ML-DFT-r2SCAN gives triclinic CaSc2Nb2O9 [P1] an electronic permittivity by r2SCAN of 4.83.
ML-r²SCAN+rVV10 gives B43C57 glass (at.%, ρ = 2.279 g/cm³) (remark: a learned potential made the glass) a formation energy of 0.42 eV/atom.
ML-r²SCAN+U gives the tetragonal ordered SrSmGa0.75Al0.25O4(101) surface [P4mm] a surface energy of 1.21 J/m2.
ML-r²SCAN+rVV10 predicts that a neutral sulfur-site vacancy in tetragonal Mg2ZrS4 [P4_122] (sulfur-rich environment) has a formation energy of 4.20 eV.
ML-DFT-r2SCAN predicts that cubic LaAs3N6 [Pa-3] has a formation energy of -0.06 eV/atom.
ML-r²SCAN+rVV10 predicts that the Mg(0001)–single-layer h-BN interface has a unrelaxed work of separation of 0.19 J/m².
ML-DFT-r2SCAN predicts that YIr on BAs(001) has an interface energy of -0.10 J/m².
ML-r²SCAN+rVV10 predicts that monoclinic La6Bi5Se [C2/m] has a shear modulus of 32.2 GPa.
ML-r²SCAN with HSE06 band edges gives F on S's site in AgHg2GaS4 [I-42m] (in the growth that favours it most) (remark: further charges may be stable) a formation energy with Fermi level in mid gap of 0.44 eV.
ML-HSE06 + spin-orbit coupling predicts that the junction between Ge0.90625Si0.09375 and Ge0.9375Si0.0625 grown on Si0.25Ge0.75(001) (remark: this method failed a lab check) has an electron barrier from the first layer into the second of -0.01 eV.
ML-G0W0 with spin-orbit coupling gives monoclinic Zn2CdS3 [Cc] a predicted band gap of 3.11 eV.
ML-r²SCAN+rVV10 with HSE06 band edges gives R-3m BaTiF6(11-20)/C2/c SrGeO3(10-1) a valence offset (film less substrate) of -2.67 eV.
ML-r²SCAN with HSE06's shift predicts that SiO2–La2O3–ZrO2–Al2O3 glass (41 mol% SiO2, 19.2 mol% La2O3, 30.8 mol% ZrO2, 9 mol% Al2O3) (remark: a learned potential made the glass; this method failed a lab check) has a predicted Tauc gap of 5.73 eV.
ML-DFT-r2SCAN gives Li2MgAlF7 [Imma] a hole mass of 9.6 m_e.
ML-DFT-r2SCAN predicts that triclinic C18H30N4S2 [P-1] has a shear modulus of 4.67 GPa.
ML-DFT-HSE06 gives orthorhombic HgPdRh2O6 [Cmmm] a predicted band gap of 0.00 eV.